Surrogate-model predictions

- HfO2 (Pca21), Si_O substitution next to an extra, interstitial oxygen atom: ML-predicted HSE06 binding energy (positive if they attract) (Si_O(0) + O_i(-2) → Si_O–O_i(-2)) 1.5 eV